Compound  Space group  System  Functional  Remark  Result
Mg2Cd5Zn2Te3Se6  #1  -  ML-r²SCAN+rVV10  -  estimated band gap 1.51 eV
NiSn2O5  #63  Al_{Sn}  ML-HSE06  further charges may be stable  transition level above valence band (0/-1) 0.86 eV
Hg4Sc2O7 (0 0 1)  #2  -  ML-r2SCAN  -  ionization potential 6.14 eV
RbWO2(NO3)3  #5  -  ML-HSE06  -  electronic permittivity 2.39
Na2SeBr4Cl2  #139  -  ML-r²SCAN+rVV10  -  electron effective mass 0.46 m_e
Y2MgS4  C2/m  (001) surface  ML-r²SCAN+rVV10  -  surface energy 0.60 J/m2
SrHf0.5Sn0.5O3/Sr0.5Pb0.5HfO3 heterojunction, coherently strained to (001)-oriented SrZr0.75Sn0.25O3  -  -  an ML model of a dielectric-dependent hybrid with spin–orbit coupling  this method failed a lab check  electron barrier from the first layer into the second -1.06 eV
SrSn2  P-3m1  (0001) surface  ML-r2SCAN  -  work function 1.90 eV
LaSnN3Cl2F10  #14  -  ML-r2SCAN  -  electron effective mass 17.5 m_e
Rb2LiZnF6  #225  -  ML-r2SCAN  -  formation energy -2.67 eV/atom
amorphous Ba41In36Zn13Ga10 oxide  -  -  ML-r2SCAN  a learned potential made the glass  static dielectric constant 14.6
NbNiB  #63  boron vacancy hopping, path: the easiest  ML-r²SCAN on a learned potential's paths  -  migration barrier 1.55 eV